Machine-learning estimates, not calculations

Task: estimate the ML-estimated HSE06 result for the first-neighbour pair formed by a single Sn atom replacing B and interstitial Fe in bulk hexagonal BN (remark: shallow levels aren't counted).
Answer: +1/0 ionization level above the VBM 2.76 eV